Machine-learning estimates, not calculations

{"compound": "hexagonal GeO₂", "system": "Te_O–Liᵢ", "method": "ML-estimated HSE06 hybrid DFT", "remark": "shallow levels aren't counted", "transition level above valence band (+1/-1) [eV]": 4.63}
{"compound": "monoclinic HfO₂", "system": "Ba_Hf–Na_Hf", "method": "estimated HSE06 hybrid DFT", "remark": "shallow levels aren't counted", "transition level above valence band (-1/-3) [eV]": 1.89}
{"compound": "monoclinic Ga₂O₃", "system": "K_Ga–Mo_Ga", "method": "ML-estimated HSE06 hybrid DFT", "remark": "shallow levels aren't counted", "transition level above valence band (-1/-2) [eV]": 3.98}
{"compound": "tetragonal rutile SnO₂", "system": "substitutional Ti impurity at the Sn site neighboring interstitial vanadium", "method": "surrogate HSE06 hybrid DFT", "remark": "shallow levels aren't counted", "transition level above valence band (+3/+2) [eV]": 2.05}
{"compound": "HfZrO4", "space_group": "Pc", "system": "Ag on Hf's site next to Cu on Hf's site, an ordered alloy", "method": "estimated HSE06 hybrid DFT", "remark": "shallow levels aren't counted", "transition level above valence band (0/-1) [eV]": 0.83}
{"compound": "α-Al₂O₃", "system": "Re_Al–Hᵢ", "method": "ML-predicted HSE06 hybrid DFT", "remark": "shallow levels aren't counted", "transition level above valence band (-2/-3) [eV]": 8.06}
{"compound": "GaAs", "system": "La_Ga–O_As", "method": "ML-estimated HSE06 hybrid DFT", "remark": "shallow levels aren't counted", "transition level above valence band (+1/-1) [eV]": 0.89}
{"compound": "Si₂N₂O", "space_group": "Cmc2₁", "system": "Li_Si–V_O", "method": "surrogate HSE06 hybrid DFT", "remark": "shallow levels aren't counted", "transition level above valence band (-1/-2) [eV]": 3.35}